crystal  space group  system  functional  remark  result
F3H4NZn  Pna21, orthorhombic  -  ML-DFT (r2SCAN)  -  ΔE_f -1.5 eV/atom
β-AlGaO3/β-In0.5Al0.5GaO3 heterojunction, strained to β-Al1.5Ga0.5O3 (010)  -  -  an ML model of a dielectric-dependent hybrid + spin-orbit coupling  this method failed a lab check  conduction-band offset (β-Al0.5In0.5GaO3 minus β-AlGaO3) -1.4 eV
Hf2Pt3Cu2  C2/m  -  ML-DFT (r2SCAN)  -  estimated energy gap 0.0 eV
TaSi  Pm-3m  (100) surface  ML-r2SCAN+rVV10  -  E_surf 1.3 J/m²
Al16Ba7O32Pb  P3, trigonal  -  ML-r2SCAN0  -  electronic dielectric constant 2.8
MoZr3  Fm-3m, cubic  (211) slab  ML-DFT (r2SCAN)  -  WF 3.5 eV
interface between Ni(001) and ZnTiO3(10−14)  -  -  ML-r2SCAN+rVV10 with HSE06 band edges  -  n-type SBH 1.5 eV
ordered BaTe0.5S1.5  Immm, orthorhombic  -  ML-r2SCAN+rVV10  -  bulk modulus B 41 GPa